All results below come from a machine-learned surrogate that estimates what the named method would give; none is a calculation or measurement. Some random noise has been added.

Here the interface segregation energy (referenced to the dopant inside the semiconductor, negative if the best interface site attracts it) for the ZrSi (FeB type)/Si(110) heterointerface hosting magnesium on a host lattice site (remark: an idealized interface) is given by surrogate r²SCAN as -2.31 eV.
In surrogate HSE, the binding energy (positive if they attract) (between neutral defects) associated with the (P_Ge–Ni_Ge) defect complex in diamond-cubic Ge is 1.42 eV.
According to surrogate r²SCAN, the interfacial dopant segregation energy for the selenium-on-Si substitution at an interface site in the Ti2Pd3 (relaxed from COD 1522188)/SiGe(110) stack (remark: an idealized interface) equals about -2.3 eV.
For the interface between Sn(100) and rock salt-structured NbN(001) containing 13.4 atoms of hydrogen per square nanometre (remark: this method has passed no lab check, and failed one on pairs that react), the relaxed adhesion energy (work per area to split the interface, minimized over which surface keeps the impurity) expected from surrogate r2SCAN+rVV10 is 0.74 J/m^2.
Our surrogate r2SCAN+rVV10 estimate of the work of separation (relaxed, with the impurity staying on whichever surface gives the lower energy) for TiAl(101) on Al-terminated 211 MAX-structured Ti2AlN(0001) with silicon at a dose of 4.7e14 cm^-2 trapped beneath the film (remark: this method has passed no lab check, and failed one on pairs that react) is 2.54 J/m^2.
At the surrogate HSE level, the binding energy (positive if they attract) (between neutral defects) for interstitial C next to interstitial W in h-BN (P63/mmc) is about 4.27 eV.
In the case of Al(111) on molybdenum disilicide-structured MoSi2(001) with nitrogen at an areal density of 6.1 nm^-2 trapped beneath the film (remark: not checked against measurements), the relaxed separation work (lower of the values for leaving the impurity on the film or on the substrate) from surrogate r²SCAN is 1.5 J/m^2.
The short answer is that the surrogate r²SCAN segregation energy (final minus initial energy as the dopant leaves the semiconductor interior for the best interface site) for an interface between Zr5Ge3 and Si(100) containing the titanium interstitial (remark: an idealized interface) is -2.8 eV.
Note that the surrogate r²SCAN segregation energy per atom (most stable interface position minus a position inside the semiconductor) for substitutional magnesium at the interface of Si(110) with an overlayer of Sr (remark: an idealized interface) is -3.7 eV.
Next is Fe substituting for Cu paired with Zr substituting for Cu in Cu2O (red copper oxide) (Pn-3m), where surrogate HSE puts the binding energy (positive if they attract) (between neutral defects) at 2.2 eV.
What does surrogate r²SCAN give for the interface segregation energy of the LaGe/Si(100) interface with one niobium atom in an interstitial position (remark: an idealized interface)? -1.6 eV.
